These calculated values have been blurred a little, so none is exact

1. bulk hexagonal BN, B on N's site next to C on N's site: approximate HSE06 binding energy (positive if they attract) (between neutral defects) 0.75 eV
2. wurtzite GaN, substitutional lithium on the gallium sublattice paired with a fluorine atom at an interstitial site: approximate HSE06 (remark: Li_Ga–F_i(0) can rearrange into a lower defect; Li_Ga–F_i can rearrange into a lower defect; F_i can rearrange into a lower defect) binding energy, neutral complex from neutral partners 2.63 eV
3. diamond cubic Si, Pt_Si substitutional defect in the first coordination shell of an extra Na atom between lattice sites: approximate HSE06 binding energy (attraction positive) for Pt_Si(0) + Na_i(+1) → Pt_Si–Na_i(+1) 0.24 eV
4. 4H-SiC, complex of P on the Si sublattice and the S_C substitutional defect at nearest-neighbour separation: approximate HSE06 neutral-state association energy 1.81 eV
5. monoclinic HfO2, W at a site normally held by Hf directly beside an extra H atom between lattice sites: approximate HSE06 thermodynamic charge transition level (0/-1) from the valence band 4.63 eV
6. monoclinic ZrO2, strontium substituting for zirconium paired with a fluorine atom at an interstitial site: approximate HSE06 (remark: Sr_Zr–F_i(0) can rearrange into a lower defect; the host may rearrange around Sr_Zr–F_i(0); Sr_Zr–F_i can rearrange into a lower defect; the host may rearrange around Sr_Zr(+2); F_i(+1) can rearrange into a lower defect; F_i can rearrange into a lower defect) binding energy evaluated at the host's own trapped hole's level 1.21 eV
7. bulk 2H-WSe2, P on Se's site next to a vacancy of Se: approximate HSE06 ε(0/-1) above the valence band maximum 0.43 eV
8. α-Al2O3 (R-3c), substitutional N on the O site immediately neighbouring the C_Al substitutional defect: approximate HSE06 (remark: C_Al–N_O(+4) has rearranged away from the named sites) +4/0 level, VBM-referenced 1.68 eV
9. zircon, ZrSiO4, N on O's site: approximate HSE06 E(+1/0) − E_VBM 1.19 eV
10. diamond, Ge_i with charge 0, unpaired electrons: 2: approximate HSE06 (remark: If the spin changes on the way, to 0 unpaired electrons, the barrier in r2SCAN could be as low as 7.22 eV, or lower if opposite spins part; If the spin changes on the way, to 0 unpaired electrons, the barrier in HSE06 could be as low as 7.20 eV, or lower if opposite spins part) migration barrier (in all three dimensions) 7.91 eV
11. SnO (P4/nmm), -1 state of Cl atom at an interstitial site, tetragonal: approximate r2SCAN kinetic barrier to long-range diffusion (within the (0 0 1) plane) 0.18 eV
12. α-quartz SiO2 (P3221), single As atom replacing Si as a nearest neighbour of the O vacancy: approximate HSE06 binding energy (positive if they attract) (between neutral defects) 2.18 eV